Neural-network predictions for real and hypothetical materials

- NiAl(110) on B-type pentoxide-structured Nb₂O₅(111): ML-r2SCAN+rVV10 with HSE06 band edges electron Schottky barrier 0.39 eV
- Cu₃Au(111) on HfO₂(1̄11) (baddeleyite type): ML-r2SCAN+rVV10 with HSE06 band edges electron Schottky barrier 2.10 eV
- Sc(0001) on AlN(10−10) (wurtzite structure): ML-r2SCAN+rVV10 with HSE06 band edges electron Schottky barrier 2.32 eV
- CuZn(110) on monazite-structured LaPO₄(010): ML-r2SCAN+rVV10 with HSE06 band edges electron Schottky barrier 3.58 eV
- Pd(111) on wurtzite-structured GaN(112̄0): ML-r2SCAN+rVV10 with HSE06 band edges electron Schottky barrier 1.61 eV
- In(101) on rutile-structured MgF₂(101): ML-r2SCAN+rVV10 with HSE06 band edges electron Schottky barrier 2.68 eV
- CuAu(101) on rutile-structured SnO₂(110): ML-r2SCAN+rVV10 with HSE06 band edges electron Schottky barrier -0.11 eV
- Ta(110) on scheelite-structured BaWO₄(001): ML-r2SCAN+rVV10 with HSE06 band edges electron Schottky barrier 1.53 eV
- Au(001) on calcite-structured CaCO₃(101̄4): ML-r2SCAN+rVV10 with HSE06 band edges electron Schottky barrier 4.36 eV
- V(110) on rhombohedral trifluoride-structured AlF₃(101̄0): ML-r2SCAN+rVV10 with HSE06 band edges electron Schottky barrier 3.51 eV
- In(101) on Ga2O3(100) (β-gallia structure): ML-r2SCAN+rVV10 with HSE06 band edges electron Schottky barrier 0.29 eV
- Bi(0001) on rock salt-structured NaCl(001): ML-r2SCAN+rVV10 with HSE06 band edges electron Schottky barrier 3.16 eV
- V(110) on Li2O(111) (antifluorite structure): ML-r2SCAN+rVV10 with HSE06 band edges electron Schottky barrier 3.84 eV
- Mg(0001) on YAlO3(100) (orthorhombic perovskite structure): ML-r2SCAN+rVV10 with HSE06 band edges electron Schottky barrier 2.41 eV
- CuZn(110) on TiO₂(100) (rutile type): ML-r2SCAN+rVV10 with HSE06 band edges electron Schottky barrier 0.29 eV
- Cr(110) on thortveitite-structured Sc₂Si₂O₇(111): ML-r2SCAN+rVV10 with HSE06 band edges electron Schottky barrier 1.83 eV
- Ag(111) on wurtzite-structured AlN(112̄0): ML-r2SCAN+rVV10 with HSE06 band edges electron Schottky barrier 3.01 eV
- Cu(001) on ZrO₂(210) (polar orthorhombic hafnia type): ML-r2SCAN+rVV10 with HSE06 band edges electron Schottky barrier 1.95 eV
- Cu(001) on SiO₂(0001) (quartz type): ML-r2SCAN+rVV10 with HSE06 band edges electron Schottky barrier 2.31 eV
- Na(110) on orthorhombic perovskite-structured LaGaO₃(100): ML-r2SCAN+rVV10 with HSE06 band edges electron Schottky barrier 1.27 eV
- Cu3Au(111) on MgO(001) (rock salt structure): ML-r2SCAN+rVV10 with HSE06 band edges electron Schottky barrier 3.89 eV
- TiN(001) on shcherbinaite-structured V₂O₅(001): ML-r2SCAN+rVV10 with HSE06 band edges electron Schottky barrier 0.44 eV
- Ni(001) on orthorhombic perovskite-structured CaZrO₃(001): ML-r2SCAN+rVV10 with HSE06 band edges electron Schottky barrier 1.85 eV
- Sn(100) on monazite-structured LaPO₄(010): ML-r2SCAN+rVV10 with HSE06 band edges electron Schottky barrier 3.54 eV
- Sb(0001) on AlF3(10−10) (rhombohedral trifluoride structure): ML-r2SCAN+rVV10 with HSE06 band edges electron Schottky barrier 2.19 eV
- Au(001) on GeO₂(100) (rutile type): ML-r2SCAN+rVV10 with HSE06 band edges electron Schottky barrier -0.17 eV
- Au(001) on MgCO3(10−14) (calcite structure): ML-r2SCAN+rVV10 with HSE06 band edges electron Schottky barrier 3.32 eV
- V(110) on rock salt-structured SrO(110): ML-r2SCAN+rVV10 with HSE06 band edges electron Schottky barrier 0.50 eV
- Cd(0001) on BaO-terminated cubic perovskite-structured BaZrO₃(001): ML-r2SCAN+rVV10 with HSE06 band edges electron Schottky barrier 1.84 eV
- Fe(110) on C(111) (diamond structure): ML-r2SCAN+rVV10 with HSE06 band edges electron Schottky barrier 3.90 eV
- Zn(0001) on antifluorite-structured Na₂O(110): ML-r2SCAN+rVV10 with HSE06 band edges electron Schottky barrier 0.65 eV
- Tl(0001) on BaO(110) (rock salt structure): ML-r2SCAN+rVV10 with HSE06 band edges electron Schottky barrier 0.67 eV